Values estimated by a neural network

Li4LaY3S8 [No. 59] by ML-DD-r²SCANH -> predicted band gap Eg 3.4 eV